ML-r²SCAN+rVV10 gives amorphous S79Zn15Ge6 oxide (remark: a learned potential made the glass) a density (d) of 3.1 g/cm3.
ML-r²SCAN+rVV10 gives amorphous titanium-strontium-arsenic-sulfur (32 at.% Ti, 11 at.% Sr, 29 at.% As and 28 at.% S) (remark: a learned potential made the glass) a density (d) of 4.2 g/cm3.